Ba1 Mg2 O3 (Immm, orthorhombic), (0 1 1) surface, from the bulk band edges by ML-r2SCAN => ionisation energy 3.32 eV
Pnma IrSi(010) on Pnma GeSe(100) by ML-r2SCAN+rVV10 with HSE06 band edges (remark: this method failed a lab check) => n-type Schottky barrier 0.63 eV